Estimated by a model fitted to DFT

ML-r2SCAN run on SiC, Au_Si-V_Si pair in charge state +1, 3C finished: migration barrier = 4.38 eV
ML-predicted HSE06 run on monoclinic HfO2, complex of a beryllium interstitial and a Li_i interstitial finished: binding energy (positive if they attract) (Be_i(0) + Li_i(+1) → Be_i–Li_i(+1)) = 0.25 eV